# Properties predicted by machine learning (not calculations)

Calculations on substitutional Si on the Sb site in cubic ScPtSb (space group F-43m) with ML-HSE06 (remark: further charges may be stable) yield a transition level above valence band (0/-1) of 0.01 eV.
With ML-r²SCAN, we obtain for a-SiO₂/(Ta,Ac)Ox/a-HfO₂ (Ta:Ac = 75:25 in the interlayer) (remark: a learned potential made the glass; this method failed a lab check; the HfO2 is largely crystalline) a threshold shift of -0.271 V.
With ML-r2SCAN+rVV10, we obtain for the monoclinic GaAsO₃(111) surface (space group C2/c) an ionization energy of 6.34 eV.
Calculations on a Cd₀.₆₈₇₅Mg₀.₃₁₂₅Se/Zn₀.₀₆₂₅Cd₀.₉₃₇₅Se heterostructure, pseudomorphic on GaSb(001) with ML-HSE06 + spin-orbit coupling (remark: this method failed a lab check) yield an electron barrier from the first layer into the second of -0.32 eV.
Calculations on SiC(100) [F-43m] covered by tetragonal Cu₂HgGeS₄(001) with ML-r2SCAN+rVV10 (remark: this method failed a lab check) yield a work of separation of 2.75 J/m².
Calculations on FeO(OCu) (space group R3m) with ML-HSE06 yield an electronic permittivity of 6.19.
With ML-HSE06, we obtain for triclinic Ru₈H₈N₂F₂O₁₄U (space group P-1) an estimated band gap of 1.24 eV.
Calculations on rhombohedral NTe₆Br₃ (space group R-3c) with ML-r2SCAN+rVV10 (remark: without LO-TO splitting) yield a highest zone-center phonon frequency of 530 cm-1.
With ML-r²SCAN, we obtain for the LuB₂–BeTe(001) interface an interface energy of 0.70 J/m².
Calculations on monoclinic K₈RhBr₁₁N₂ (space group C2/m) with ML-r2SCAN+rVV10 yield a hole mass of 14.6 m_e.
With ML-HSE06 + spin-orbit coupling, we obtain for a Si₀.₅₆₂₅Ge₀.₄₃₇₅/Si₀.₈₇₅Ge₀.₀₉₃₇₅Sn₀.₀₃₁₂₅ heterostructure, pseudomorphic on Si₀.₇₅Ge₀.₂₅(001) (remark: this method failed a lab check) a hole barrier from the first layer into the second of 0.22 eV.
Calculations on the (10-10) surface of CdAs2 (space group P63/mmc) with ML-r²SCAN yield a work function of 4.38 eV.
Calculations on an In₀.₂₅Al₀.₇₅P₀.₄₃₇₅Sb₀.₅₆₂₅/In₀.₃₁₂₅Al₀.₆₈₇₅As heterostructure, pseudomorphic on In₀.₆₂₅Ga₀.₃₇₅As(110) with ML-HSE06 + spin-orbit coupling (remark: this method failed a lab check) yield a hole barrier from the first layer into the second of 0.33 eV.
Calculations on Ba2Au4CuGa3 (space group P-4m2) with ML-r²SCAN yield a plasma frequency of 4.28 eV.
With ML-HSE06, we obtain for FrCrF4 (space group P21/c) an estimated band gap of 5.08 eV.
Calculations on amorphous 88.3SiO2·6.4Sc2O3·5.3TiO2 with ML-r²SCAN (remark: a learned potential made the glass) yield an estimated gap with tail states of 3.86 eV.